compound & space group & case & functional & E$_f$ [eV] \\
\hline
H22C17N2O7 & P-1 & neutral O vacancy, O-rich & ML-r2SCAN & 1.98 \\
hexagonal Nb$_2$TeSe$_3$ & P$\bar{6}$m2 & neutral selenium vacancy defect ($\mathrm{Vac_{Se}}$), μ_Se at the Se-rich limit & ML-r2SCAN+rVV10 & 2.86 \\
orthorhombic Y$_5$Ge$_4$ & Cmce & neutral germanium vacancy defect ($\mathrm{Vac_{Ge}}$), μ_Ge at the Ge-rich limit & ML-r2SCAN & 2.44 \\
tetragonal YCu$_4$As & P4/mbm & neutral copper vacancy defect ($\mathrm{Vac_{Cu}}$), μ_Cu at the Cu-rich limit & ML-r2SCAN & 0.37 \\
La2Ac2RuHg2 & C2/m & neutral Ac vacancy, Ac-rich & ML-r2SCAN & 2.21 \\
tetragonal HfP & I4$_1$md & neutral phosphorus vacancy defect ($\mathrm{Vac_{P}}$), μ_P at the P-rich limit & ML-r2SCAN & 3.98 \\
Ga6GeAs4Se5 & Imm2 & neutral Se vacancy, Se-rich & ML-r2SCAN+rVV10 & 1.90 \\
rhombohedral Sc$_6$In$_2$Te$_9$Se$_3$ & R3m & neutral selenium vacancy defect ($\mathrm{Vac_{Se}}$), μ_Se at the Se-rich limit & ML-r2SCAN & 3.15 \\